Surrogate-model predictions

Within estimated r2SCAN+rVV10, the CaO₂H₂(0001)/RbErS₂(0001) interface is found to have a work of separation of 0.22 J/m². Within estimated r2SCAN+rVV10, the NbAs(001)/LiGa(100) interface is found to have a work of separation of 2.81 J/m². Pnma NiSi(001) on P63/mmc Dy(10-11) was studied in estimated r2SCAN+rVV10, where its work of separation equals 3.44 J/m². Within estimated r2SCAN+rVV10, Fd-3m TiW(100) [bcc (100)] on Pnnm PtO2(010) (remark: this method failed a lab check: work of separation) is found to have a work of separation of 5.83 J/m². Within estimated r2SCAN+rVV10, the TaSi₂(0001)/In(110) interface is found to have a work of separation of 1.8 J/m². the ZrC(100)/Ag₂BaGeS₄(001) interface was studied in estimated r2SCAN+rVV10 (remark: this method failed a lab check: work of separation), where its work of separation equals 0.93 J/m². Within estimated r2SCAN+rVV10, the KHgF₃(110)/Cu₂MgSiS₄(010) interface is found to have a work of separation of 0.65 J/m². the LaCuOSe(101)/AlPO₄(0001) interface was studied in estimated r2SCAN+rVV10, where its work of separation equals 1.04 J/m².